monolayer PbI2 on Rh(100) by ML-r2SCAN+rVV10 → ideal work of separation (unrelaxed) 1.95 J m⁻²